Within ML-r2SCAN, crystalline BiN on an a-HfO<sub>2</sub> substrate, interfacial oxygen 4.5 nm⁻² (remark: a learned potential made the glass; this method failed a lab check) is found to have an effective work function of the metal on the dielectric of 4.8 eV.

The (103) surface of TiZn<sub>4</sub>SnO<sub>8</sub> [P4<sub>3</sub>22] was studied in ML-r2SCAN, where its E<sub>surf</sub> equals 1.3 J m⁻².

Pm-3m MgAg(100) on P-43m Cu3VSe4(100) was studied in ML-r2SCAN+rVV10 (remark: this method failed a lab check), where its interfacial work of separation equals 1.2 J m⁻².

KAlBr4 [P2/c] was studied in ML-r2SCAN+rVV10, where its average electron effective mass equals 0.4 m₀.